Estimates from a network trained on simulations for known or invented materials (not simulated directly):

Formula; Space group; System; Method; Remark; Result
monoclinic SrRhAs(110) surface; No. 14; -; ML-r2SCAN+rVV10; -; surface energy 1.00 J/m²
tetragonal SrNd₂Se₄(102) surface; No. 122; -; ML-r2SCAN+rVV10; 4f levels left out; ionization potential 5.02 eV
cubic Al₈Ni₇RuRh₈In₈; No. 216; -; ML-r²SCAN; -; energy of formation -0.55 eV per atom
triclinic Si₇SnO₁₆; No. 2; -; ML-HSE; -; predicted band gap 6.06 eV
KTaO3; C2/m; O vacancy; ML-r2SCAN with HSE06 band edges; further charges may be stable; transition level above valence band (+1/0) 4.22 eV
Ni₂Si(001) [Pnma]/ZrO₂(001) [P4₂/nmc]; -; -; ML-r2SCAN+rVV10; this method failed a lab check; work of separation 1.48 J/m²
hexagonal Rb₂S₂; No. 189; Hᵢ center, at the chemical potential limit most favorable to the defect; ML-r2SCAN+rVV10 with HSE06 band edges; further charges may be stable; formation energy with Fermi level in mid gap 0.87 eV
monoclinic SmDyZr₂F₁₄; No. 4; temperature: 300; ML-r2SCAN+rVV10; -; mean lattice thermal conductivity with one isotope of each element at 300 K by the Boltzmann equation in r2SCAN 0.94 W/(m K)
trigonal Y₂Pt₄InAl; No. 164; -; ML-r²SCAN; -; energy of formation -1.15 eV per atom
InAsP (18.75% P)/In₀.₄₃₇₅Al₀.₅₆₂₅As₀.₆₂₅Sb₀.₃₇₅ heterojunction, coherently strained to (001)-oriented InP; -; -; ML-HSE06 with spin–orbit coupling; this method failed a lab check; hole barrier from the first layer into the second -0.18 eV
monoclinic La₄IrPd; No. 11; -; ML-r²SCAN; -; plasma frequency 2.39 eV
Ga4Cr2O9; P-3c1; -; ML-r2SCAN+U and HSE06; -; static permittivity 13.0